Estimates, from a fitted model

# ML-estimated enthalpy of formation [eV/atom]; ML-estimated average atomic volume [Å³]; ML-estimated Youngs modulus [gigapascals]
bromine(I) oxide = -0.01 25.0 16.6
NaCaN = -0.53 16.92 89
GdFeS3 = -1.4 19.33 93
Eu2Hf2Se7 = -1.7 25.3 69
Ce5In3 = -0.51 31.0 57
LaAs3F12 = -2.7 15.98 28.1
tristrontium diphosphide [P4_2/nmc] = -1.2 30.7 52
NbGe = -0.48 16.62 234
SrCo = 0.08 31.0 26.5
CsTlSe [C2/m] = -0.8 38.0 18.5
Li4Zn5Cl14 = -1.7 22.4 24.3
HgH2 [P3121] = 0.25 15.16 18.3
Al2Ge = -0.06 18.71 90
Al3Hg3TeCl3O9 = -1.9 17.20 58
Zr0.91Cd0.09O2 = -3.6 11.67 211
CeSeCl = -2.4 25.6 75